# Machine-learning estimates (not calculations)

ML-r2SCAN with HSE06 band edges run on Ti2Pd3 on 4H-SiC(0001) (remark: this method failed a lab check) finished: hole injection barrier = 1.8 eV
ML-r²SCAN run on Zr₂NiGa₃ (No. 8) finished: plasmonic figure of merit −ε′/ε″ at 633 nm = 0.0
ML-r²SCAN run on Ti6Ir7Ga16 (Fm-3m) finished: solar absorptivity of the opaque material = 43 %
ML-r2SCAN+U and HSE06 run on Cu3BaF8 (P1) finished: ε_ionic = 5